Source of all values: a machine-learned model estimating the named method's output, not calculations or measurements. Some random noise has been added.

This section concerns Fe (110) on Co-terminated CoSi (111) (FeSi structure) with N impurities at 1.1e15 cm⁻² between them (remark: this method has passed no lab check, and failed one on pairs that react), whose relaxed adhesion energy (work per area to split the interface, minimized over which surface keeps the impurity) in estimated r2SCAN+rVV10 is 2.21 J/m2.
If estimated HSE06 is used for the O–Ru complex (O$_{\mathrm{i}}$–Ru$_{\mathrm{i}}$) in sinoite (Si$_{2}$N$_{2}$O), the resulting binding energy (positive if they attract) (between neutral defects) is 4.04 eV.
In this work, the segregation energy (minimum dopant energy over interface sites minus its energy within the semiconductor) for the Ti2Ga3 (relaxed from COD 1522704)/Si (001) heterointerface hosting one B atom in an interstitial position (remark: an idealized interface) at the estimated r2SCAN level is -3.5 eV.
If you need the binding energy of the complex for neutral defects (energy released on pairing) for the (Si<sub>N</sub>–Ga<sub>B</sub>) defect complex in c-BN, estimated HSE06 gives -1.0 eV.
